# Properties predicted by machine learning for possibly hypothetical materials (not first-principles results)

Task: estimate the ML model of the study of a defect (r2SCAN+rVV10, against HSE06's band edges) result for the Fe_Ta defect in SnTa₂O₆ (space group Pc) (remark: further charges may be stable).
Answer: defect's formation energy in mid-gap, under the growth that favours it 0.70 eV

Q: What does ML-r2SCAN+rVV10 with HSE06 band edges give for the Co_Ga defect in AgGaSe₂ (silver gallium diselenide) (space group I4̄2d) (in the growth that favours it most) (remark: further charges may be stable)?
A: The formation energy with Fermi level in mid gap is 0.36 eV.

Q: What does an ML model of the study of a defect (r2SCAN+rVV10, against HSE06's band edges, with one trapped carrier's self-interaction removed) give for the Sb_Ge defect in GeS₂ (germanium disulphide) (space group P2₁/c) (remark: further charges may be stable)?
A: The defect's formation energy in mid-gap, under the growth that favours it is 1.17 eV.

Q: What does an ML model of the study of a defect (r2SCAN+rVV10, against HSE06's band edges) give for interstitial Pd in HgCd3S4 (space group P-43m) (remark: further charges may be stable)?
A: The defect's formation energy in mid-gap, under the growth that favours it is 1.49 eV.

Q: What does ML-r2SCAN with HSE06 band edges give for the As_O defect in weberite calcium pyroantimonate (in the growth that favours it most) (remark: further charges may be stable)?
A: The formation energy with Fermi level in mid gap is 3.89 eV.

Task: estimate the ML-r2SCAN with HSE06 band edges result for interstitial O in Mg3NiO4 (space group R-3m) (in the growth that favours it most) (remark: further charges may be stable).
Answer: formation energy with Fermi level in mid gap 3.81 eV

Q: What does ML-r2SCAN+rVV10 with HSE06 band edges give for the I_Te defect in Te (tellurium) (space group R3̄) (in the growth that favours it most) (remark: further charges may be stable)?
A: The formation energy with Fermi level in mid gap is 1.28 eV.

Q: What does an ML model of the study of a defect (r2SCAN, against HSE06's band edges) give for the Mn_Ni defect in Mg₂Ni₃O₈ (space group C2/m) (remark: further charges may be stable)?
A: The defect's formation energy in mid-gap, under the growth that favours it is -0.06 eV.

Task: estimate the ML model of the study of a defect (r2SCAN+rVV10, against HSE06's band edges) result for the Coᵢ defect in Bi₂OS₂ (space group P4/nmm) (remark: further charges may be stable).
Answer: defect's formation energy in mid-gap, under the growth that favours it 0.77 eV

Task: estimate the ML-r2SCAN with HSE06 band edges result for the F_O defect in Al₂Si₂O₇ (space group C2/c) (in the growth that favours it most) (remark: further charges may be stable).
Answer: formation energy with Fermi level in mid gap 0.61 eV

Task: estimate the ML-r2SCAN with HSE06 band edges result for the Fe_W defect in Sc₂WO₆ (space group P4₂/mnm) (in the growth that favours it most) (remark: further charges may be stable).
Answer: formation energy with Fermi level in mid gap 1.53 eV

Task: estimate the ML model of the study of a defect (r2SCAN, against HSE06's band edges) result for interstitial H in Mg2Sc2Ga7Te4WS12 (space group P1) (remark: further charges may be stable).
Answer: defect's formation energy in mid-gap, under the growth that favours it 1.13 eV